These calculated values have been blurred a little, so none is exact

Calculations on the nearest-neighbour configuration of a single Si vacancy and a single S atom replacing O in α-quartz SiO2 with approximate HSE06 (remark: S_O–v_Si(-4) may not be converged) yield a -2/-4 level, VBM-referenced of 6.25 eV.
With approximate HSE06, we obtain for F on O's site next to Zr on La's site in hexagonal La2O3 (P-3m1) (remark: a level of F_O–Zr_La(-2) may be missing) a thermodynamic charge transition level (-1/-2) from the valence band of 5.28 eV.
With approximate HSE06, we obtain for Sr at a site normally held by Hf and the Sr_Hf substitutional defect on neighbouring sites in HfZrO4 (Pc) (an ordered alloy) (remark: the host may rearrange around Sr_Hf–Sr_Hf(0)) a neutral-state association energy of 0.98 eV.
Calculations on the O_S-V_S complex in 2H-MoS2 (P63/mmc) with approximate HSE06 yield a reaction energy gain for O_S(0) + v_S(0) → O_S–v_S(0) of 0.09 eV.